Machine-learning estimates, not calculations

| Compound | Method | Remark | Interfacial work of separation [J m⁻²] |
|---|---|---|---|
| cubic CoSi(110) deposited on orthorhombic Cu2SnTe3(121) | ML-estimated r2SCAN+rVV10 | - | 1.3 |
| P63/m Ti3Se4(10-10) on Cmc21 Si2N2O(100) | ML-estimated r2SCAN+rVV10 | this method failed a lab check: work of separation | 1.8 |
| orthorhombic AlGaN2(010) [wurtzite (10-10)] deposited on tetragonal TaBO4(110) | ML-estimated r2SCAN+rVV10 | - | 1.1 |
| Imm2 Cu2GeTe3(010) on P42/nmc Nb4O5(201) | ML-estimated r2SCAN+rVV10 | - | 1.2 |
| hexagonal BaAg5(0001) deposited on hexagonal WSe2(0001) | ML-estimated r2SCAN+rVV10 | this method failed a lab check: work of separation | 0.8 |
| I-42d CuInSe2(110) on Pnma Sb2Se3(100) | ML-estimated r2SCAN+rVV10 | - | 0.3 |
| trigonal Pr2O2Se(0001) deposited on trigonal CaMg2N2(10-11) | ML-estimated r2SCAN+rVV10 | - | 1.1 |
| Fm-3m Pt(111) on P-3m1 Ag2F(01-11) | ML-estimated r2SCAN+rVV10 | - | 2.2 |
| cubic AcH2(110) deposited on orthorhombic BaTiO3(100) | ML-estimated r2SCAN+rVV10 | this method failed a lab check: work of separation | 2.3 |
| cubic YH2(111) deposited on cubic ZrN(100) | ML-estimated r2SCAN+rVV10 | - | 1.7 |
| orthorhombic IrGe(001) deposited on tetragonal Tb2O2Te(101) | ML-estimated r2SCAN+rVV10 | this method failed a lab check: work of separation | 1.4 |
| P63/mmc Cd(0001) on Pm-3m SrHg(111) | ML-estimated r2SCAN+rVV10 | - | 1.3 |
| Pm-3m NdCd(100) on P63/mmc Zr(0001) | ML-estimated r2SCAN+rVV10 | - | 2.7 |
| cubic Ti3InN(100) deposited on hexagonal PdTe(0001) | ML-estimated r2SCAN+rVV10 | - | 3 |
| cubic GeTe(110) deposited on tetragonal Pb2ZrTiO6(100) [perovskite (110)] | ML-estimated r2SCAN+rVV10 | - | 0.8 |
| cubic ScRh3(111) deposited on tetragonal Mo5Si3(110) | ML-estimated r2SCAN+rVV10 | - | 4.7 |